Predictions of a model fitted to DFT for materials that may not exist:

MgRh2SiS6 [P2_1, monoclinic] was studied in ML-r2SCAN+rVV10, where its predicted band gap equals 1.16 eV.